# Learned estimates of DFT results for known or invented materials

formula; symmetry; method; elastic constant (C13) [GPa]
Cu2Zn2Ga; C2/m; ML-r²SCAN; 80
SrMg2CaSi; I4mm; ML-r²SCAN; 21
hexagonal Rh6 Si1 Sn3 Sr1; P-6m2; ML-r²SCAN; 125
monoclinic Ge1 S2 Sr2 Te2; P21/m; ML-r2SCAN+rVV10; 23
monoclinic B5 Mo6 Rh4 Ti5 W1; Pm; ML-r²SCAN; 170
tetragonal Pt-Au-Ga compound Pt2AuGa; P4/mmm; ML-r²SCAN; 173
monoclinic O1 S3 Sn2; C2/m; ML-r²SCAN; 20
Y2Be2SiO7; R3; ML-r²SCAN; 94
Ba3Ag4; P42/mnm; ML-r²SCAN; 20
tetragonal calcium gold antimonide (Ca4AuSb3); I-42d; ML-r²SCAN; 23
Ca2Ga2Si2Ir3Pd; P-4m2; ML-r²SCAN; 125
orthorhombic F2 La3 O4 Se2 Ta1; Pnma; ML-r²SCAN; 72
BaCaRh2In2; P-4m2; ML-r²SCAN; 40
tetragonal niobium iron antimonide (Nb2Fe2Sb); P4/mbm; ML-r²SCAN; 108
Zr3NiGe3; C2/m; ML-r²SCAN; 80
hexagonal Ca8 Fe3 Ga16 Mg1 O35; P63mc; ML-r2SCAN+U and HSE06; 85
Y2CoPdAl4; Amm2; ML-r²SCAN; 52
NiMn3S8; R-3m; ML-r2SCAN+U+rVV10; 15
orthorhombic Cl1 F2 Y1; Cmcm; ML-r²SCAN; 48
rhombohedral barium beryllium zirconium oxide (BaBe2ZrO4); R3m; ML-r²SCAN; 76
orthorhombic sodium carbide (Na4C7); Pbcm; ML-r²SCAN; 22
rhombohedral hafnium aluminum silicide (Hf3Al4Si); R-3m; ML-r²SCAN; 62
orthorhombic Y-Rh-Zn compound Y3RhZn; Imm2; ML-r²SCAN; 49
AgMgPS4; I-4; ML-r²SCAN; 31